Estimates, from a fitted model

For each compound: ML-estimated room-temperature thermal conductivity [W m⁻¹ K⁻¹]; ML-estimated bulk modulus [gigapascals]
DyP0.04As0.96 = 5.2 90
ZnF = 5.6 60
NiGdSb = 2.54 90
Ge2SiSe4 = 1.13 22
Sc1.6Yb0.4Si2O7 = 5.4 170
Ca0.7Sr0.3F2 = 4.05 76
Cu2ZnBaSe4 = 0.87 50
Mg3BaC4O12 = 2.87 80